Task: estimate the ML-r2SCAN with HSE06 band edges result for Pd3B on In2AsP(110) (remark: this method failed a lab check).
Answer: electron barrier 0.00 eV

Task: estimate the ML-r2SCAN with HSE06 band edges result for ZrB12 on GaP(001) (remark: this method failed a lab check).
Answer: electron barrier 0.92 eV

Q: What does ML-r2SCAN with HSE06 band edges give for a CrGe/CdS (000-1) Schottky contact (remark: this method failed a lab check)?
A: The electron barrier is 0.25 eV.

Task: estimate the ML-r2SCAN with HSE06 band edges result for ScPt on Ge(111) (remark: this method failed a lab check).
Answer: electron barrier 0.35 eV

Task: estimate the ML-r2SCAN with HSE06 band edges result for a Sc3CoC4/AlGaN2 (0001) Schottky contact (remark: this method failed a lab check).
Answer: electron barrier 0.95 eV

Q: What does ML-r2SCAN with HSE06 band edges give for a ScRu/AlGaAs2 (110) Schottky contact (remark: this method failed a lab check)?
A: The electron barrier is 0.74 eV.

Task: estimate the ML-r2SCAN with HSE06 band edges result for AuSb2 on 3C-SiC(001) (remark: this method failed a lab check).
Answer: electron barrier 0.39 eV

Q: What does ML-r2SCAN with HSE06 band edges give for an YH2/Si (110) Schottky contact (remark: this method failed a lab check)?
A: The electron barrier is 0.32 eV.

Q: What does ML-r2SCAN with HSE06 band edges give for a NbH2/InAlAs2 (001) Schottky contact (remark: this method failed a lab check)?
A: The electron barrier is 0.47 eV.

Q: What does ML-r2SCAN with HSE06 band edges give for an YRh5/6H-SiC (000-1) Schottky contact (remark: this method failed a lab check)?
A: The electron barrier is 0.92 eV.

Task: estimate the ML-r2SCAN with HSE06 band edges result for a MoB/4H-SiC (0001) Schottky contact (remark: this method failed a lab check).
Answer: electron barrier 1.26 eV

Q: What does ML-r2SCAN with HSE06 band edges give for YC2 on InP(110) (remark: this method failed a lab check)?
A: The electron barrier is 0.15 eV.

Q: What does ML-r2SCAN with HSE06 band edges give for a TaGe2/Ge (001) Schottky contact (remark: this method failed a lab check)?
A: The electron barrier is 0.62 eV.

Q: What does ML-r2SCAN with HSE06 band edges give for a RhIn/AlP (001) Schottky contact (remark: this method failed a lab check)?
A: The electron barrier is 0.85 eV.

Q: What does ML-r2SCAN with HSE06 band edges give for a ScNi2Ga/In2AsP (001) Schottky contact (remark: this method failed a lab check)?
A: The electron barrier is -0.30 eV.

Task: estimate the ML-r2SCAN with HSE06 band edges result for a NbIr/Si (110) Schottky contact, with Ga segregation (remark: this method failed a lab check).
Answer: electron barrier 0.57 eV